Rough figures, taken from calculations and perturbed at random.

The entry for the In0.25Ga0.75As/GaAs(001) heterojunction with an interfacial Bi_As defect (1.56·10¹⁴ at./cm²) records the approximate DFT (r2SCAN) relative energy for As-site substitution in the fourth GaAs atomic layer (main interface site = 0) as -0.03 eV.
We report the approximate HSE06 with spin–orbit coupling conduction band discontinuity ΔE_c (positive if higher in the second layer) for an InGaN (In fraction 0.125)/AlGaN (Al fraction 0.4375) heterostructure grown on GaN(0001) as 0.67 eV.
In approximate hybrid DFT (HSE06), the metastable double acceptor level (-1/-2) below E_c associated with the complex formed by a sodium atom occupying a strontium lattice site and a strontium vacancy in antiferrodistortive strontium titanium oxide (remark: sensitive to the host's soft mode; the perfect host can distort, which the reference lacks) is 2.29 eV.
Within the approximate hybrid DFT (HSE06) approximation, the binding energy E_b (positive means attraction) for (Al(Si)–N(C))^0 formed from Al(Si)^-1 + N(C)^+1 for the complex formed by an aluminum atom occupying a silicon lattice site and a nitrogen atom occupying a carbon lattice site in 4H-carborundum takes the value 1.3 eV.
Modelling Si0.75Ge0.25 on (001) Si with Zn substitution for either Ge or Si at the interface (1.69·10¹⁴ at./cm²) (remark: the alloy is an ordered stand-in) with approximate DFT (r2SCAN), one finds that the E_seg (from bulk Si) is about -0.2 eV.
The predicted E(Ge site, 2nd atomic layer of Ge) − E(main interface site) for substitutional In on Ge or Si sites at the Si0.5Ge0.5/Ge(001) interface (1.55·10¹⁴ at./cm²) (remark: the alloy is an ordered stand-in), using approximate hybrid DFT (HSE06), is about 0.02 eV.
Approximate hybrid DFT (HSE06) predicts the binding energy E_b (positive means attraction) for (As(Si)–V(Si))^+1 formed from As(Si)^+1 + V(Si)^0 for As on Si's site next to a vacancy of Si in zinc-blende SiGe (F-43m, an ordered alloy) (remark: As_Si–v_Si(+1) can rearrange into a lower defect) to be about 0.42 eV.
The impurity energy in bulk Si0.5Ge0.5 relative to bulk silicon that approximate DFT (r2SCAN) assigns to H (interstitial) at the boundary between the Si0.5Ge0.5 layer and the underlying Si(110) (1.19·10¹⁴ at./cm²) (remark: the alloy is an ordered stand-in) is about 0.06 eV.
Turning to the complex formed by a nitrogen atom occupying a sulfur lattice site and a selenium atom occupying a sulfur lattice site in 2H-molybdenum(IV) sulfide, the approximate hybrid DFT (HSE06) binding energy E_b (positive means attraction) for neutral pair from neutral constituents amounts to 0.51 eV.
Q: What is the approximate DFT (r2SCAN) acceptor ionization energy (0/-1) for Mg on C's site next to O on C's site in C (Fd-3m)? A: 1.54 eV.
This section concerns a Σ5(310) boundary in cobalt with S occupying interstice 1 and B occupying interstice 3, whose grain boundary segregation energy per defect in approximate r2SCAN (Ansatz) is about -1.87 eV.
Evaluating the acceptor ionization energy (0/-1) for N on O's site next to Ti on Hf's site in HfSiO4 (I41/amd) with approximate hybrid DFT (HSE06) gives 2.1 eV.
